Estimates, from a fitted model

Columns: ML-estimated heat of formation [eV/atom]; ML-estimated volume per atom [Å^3]
Dy2TeS2 = -2.1, 28
YbRu2 = -0.26, 17.3
MnNb = -0.14, 14.4
InFe3 = 0.05, 14.0
Nb6Zn7SeS21 = -1.0, 21
erbium trihydride = -0.62, 9.2
K3MoN3 = -0.48, 20
Sc2Sn3Te6 = -0.75, 30
RuBi2 = 0.08, 24
H3WN3 = -0.15, 10.8
YPtAl3 (Pnma) = -0.9, 18.2
LiY = 0.02, 27
CeSn = -0.8, 30
GdIr = -0.70, 20
Cs4MnCl6 = -2.1, 35
Sr7Ag3Sc3Ru3 = -0.18, 30
K3Hg2 = -0.19, 43
Sr2Se (Pnma) = -1.5, 35
Sn7Ta3 = -0.11, 22
CuAs2 = -0.07, 18.4
ScAgSeI2 = -1.1, 30
Eu4P2O = -1.9, 25
SbPt2 = -0.36, 17.7
TlHCl2 = -0.9, 24